Estimates for ideal, clean interfaces

1. cubic LuNiSb(100) on tetragonal Ba2ZrO4(001): ML-predicted r2SCAN+rVV10 interfacial work of separation 1.44 J/m^2
2. Im-3m Ta(110) on Pnma BaCl2(001): ML-predicted r2SCAN+rVV10 (remark: this method failed a lab check: work of separation) interfacial work of separation 0.69 J/m^2